CdZn₂O₅ (Pm) was studied in ML-r²SCAN+U shifted to the HSE06 gap, where its energy at which direct absorption first reaches 1 per micrometre equals 3.22 eV.

Within ML-r²SCAN+rVV10 shifted to the HSE06 gap, TlIO₇Se (P1) is found to have an energy at which direct absorption first reaches 1 per micrometre of 3.68 eV.

Within ML-r²SCAN shifted to the HSE06 gap, TaCuSbO₆ (P3̄1c) is found to have an energy at which direct absorption first reaches 1 per micrometre of 3.43 eV.

SrAs₂ (P2₁/c) was studied in ML-r²SCAN shifted to the HSE06 gap, where its energy at which direct absorption first reaches 1 per micrometre equals 1.15 eV.

Within ML-r²SCAN+rVV10 shifted to the HSE06 gap, Ca₄GeS₅ (P1) is found to have an energy at which direct absorption first reaches 1 per micrometre of 2.82 eV.

K8O3Br2 (C2/m) was studied in ML-r²SCAN+rVV10 shifted to the HSE06 gap, where its energy at which direct absorption first reaches 1 per micrometre equals 2.28 eV.

Within ML-r²SCAN shifted to the HSE06 gap+SOC, Pb₂BaSrCl₈ (P2/m) is found to have an energy at which direct absorption first reaches 1 per micrometre of 4.08 eV.

sodium metagermanate (Na₂GeO₃) (Fddd) was studied in ML-r²SCAN shifted to the HSE06 gap, where its energy at which direct absorption first reaches 1 per micrometre equals 5.22 eV.

Fe₅Ag₃O₉ (C2/c) was studied in ML-r²SCAN+U shifted to the HSE06 gap, where its energy at which direct absorption first reaches 1 per micrometre equals 2.85 eV.

Cr₉La₃Rb₄S₂₀ (C2/m) was studied in ML-r²SCAN shifted to the HSE06 gap, where its energy at which direct absorption first reaches 1 per micrometre equals 2.30 eV.

YPbLiCl₆ (P3̄1c) was studied in ML-r²SCAN+rVV10 shifted to the HSE06 gap, where its energy at which direct absorption first reaches 1 per micrometre equals 5.15 eV.

C₂₆H₂₆Br₂N₄Ga₂ (P1̄) was studied in ML-r²SCAN+rVV10 shifted to the HSE06 gap, where its energy at which direct absorption first reaches 1 per micrometre equals 2.97 eV.

Within ML-r²SCAN shifted to the HSE06 gap, AgPbAsO₄ (P2/c) is found to have an energy at which direct absorption first reaches 1 per micrometre of 3.92 eV.

Sr₃Ge₂HfO₉ (P6₃/mmc) was studied in ML-r²SCAN+U shifted to the HSE06 gap, where its energy at which direct absorption first reaches 1 per micrometre equals 5.66 eV.

In₁₀Si₃Sb₆H₆S₉ (C2) was studied in ML-r²SCAN+rVV10 shifted to the HSE06 gap, where its energy at which direct absorption first reaches 1 per micrometre equals 1.73 eV.

Cr₂KRb₃O₈ (P3̄m1) was studied in ML-r²SCAN shifted to the HSE06 gap, where its energy at which direct absorption first reaches 1 per micrometre equals 4.62 eV.

Within ML-r²SCAN shifted to the HSE06 gap, lithium tetrafluoroantimonate(III) (LiSbF₄) (Pmmn) is found to have an energy at which direct absorption first reaches 1 per micrometre of 5.98 eV.

Within ML-r²SCAN shifted to the HSE06 gap+SOC, BiScSe3 (R3m) is found to have an energy at which direct absorption first reaches 1 per micrometre of 1.01 eV.

Within ML-r²SCAN+rVV10 shifted to the HSE06 gap, Se30H22Pb8O2 (P-1) is found to have an energy at which direct absorption first reaches 1 per micrometre of 1.53 eV.

Si₂P₂Pt₂Se₅ (Pca2₁) was studied in ML-r²SCAN+rVV10 shifted to the HSE06 gap, where its energy at which direct absorption first reaches 1 per micrometre equals 1.86 eV.

K3Rb3ZrBr12 (P21/c) was studied in ML-r²SCAN+rVV10 shifted to the HSE06 gap, where its energy at which direct absorption first reaches 1 per micrometre equals 2.73 eV.

NaNb7Sn2O20 (Cmcm) was studied in ML-r²SCAN shifted to the HSE06 gap, where its energy at which direct absorption first reaches 1 per micrometre equals 2.87 eV.

Within ML-r²SCAN shifted to the HSE06 gap, Ca3Al3Ge2AsO14 (P321) is found to have an energy at which direct absorption first reaches 1 per micrometre of 5.92 eV.

Within ML-r²SCAN+rVV10 shifted to the HSE06 gap, Zn₁₄H₁₀CuO₄ (P2₁/c) is found to have an energy at which direct absorption first reaches 1 per micrometre of 1.49 eV.

NiSi₆₄ (P4̄3m) was studied in ML-r²SCAN shifted to the HSE06 gap, where its energy at which direct absorption first reaches 1 per micrometre equals 1.86 eV.

Np₂O₂FBr (P4mm) was studied in ML-r²SCAN+rVV10 shifted to the HSE06 gap, where its energy at which direct absorption first reaches 1 per micrometre equals 2.78 eV.

RuCo₂KCl₈ (R3̄) was studied in ML-r²SCAN+U+rVV10 shifted to the HSE06 gap, where its energy at which direct absorption first reaches 1 per micrometre equals 1.79 eV.

Sr₂RaO₃ (P3̄m1) was studied in ML-r²SCAN+rVV10 shifted to the HSE06 gap, where its energy at which direct absorption first reaches 1 per micrometre equals 4.08 eV.

Within ML-r²SCAN+rVV10 shifted to the HSE06 gap, AsH₃I (P4̄3n) is found to have an energy at which direct absorption first reaches 1 per micrometre of 3.70 eV.

Within ML-r²SCAN shifted to the HSE06 gap+SOC, Ti3Cu2SiBi2O16 (Pmma) is found to have an energy at which direct absorption first reaches 1 per micrometre of 1.81 eV.

C24H10Cl4N2 (C2/c) was studied in ML-r²SCAN shifted to the HSE06 gap+SOC, where its energy at which direct absorption first reaches 1 per micrometre equals 2.84 eV.

zinc aluminum telluride (ZnAl₂Te₄) (Pmn2₁) was studied in ML-r²SCAN shifted to the HSE06 gap, where its energy at which direct absorption first reaches 1 per micrometre equals 2.53 eV.